Estimates for ideal, clean interfaces

At the ML-predicted r²SCAN+rVV10 level, the Fm-3m MgO (100)/Pbcn MgNb2O6 (100) interface shows a W_sep of 1.13 J m-2. At the ML-predicted r²SCAN+rVV10 level, the I4/m Nb4N5 (100)/Fm-3m Pt (100) interface shows a W_sep of 3.25 J m-2. At the ML-predicted r²SCAN+rVV10 level, the P3_121 BaZnO2 (01-12)/I-42m Cu2CdGeTe4 (001) interface shows a W_sep of 0.91 J m-2. At the ML-predicted r²SCAN+rVV10 level, the Pca2_1 PtGeSe (010)/I-42m Cu2CdSnTe4 (001) interface shows a W_sep of 0.76 J m-2. According to ML-predicted r²SCAN+rVV10, Fm-3m Th(110) on Pm-3m BaZrO3(110) (remark: this method failed a lab check: work of separation) has a W_sep of 1.59 J m-2. According to ML-predicted r²SCAN+rVV10, the Pnma SrCaSi (001)/Fm-3m SrO (100) interface has a W_sep of 0.6 J m-2. At the ML-predicted r²SCAN+rVV10 level, the Ibam Ti6Ge5 (110)/P-3c1 Mg4Nb2O9 (0001) interface (remark: this method failed a lab check: work of separation) shows a W_sep of 0.86 J m-2. According to ML-predicted r²SCAN+rVV10, the Pm-3m BaNbO3 (100)/Pm-3m NdCd (100) interface has a W_sep of 2.19 J m-2.